Rough figures, taken from calculations and perturbed at random

* α-Al2O3, extra Cu atom between lattice sites adjacent to C on the O sublattice: approximate HSE06 (remark: a level of C_O–Cu_i may be missing) charge-neutral pair binding energy 5.39 eV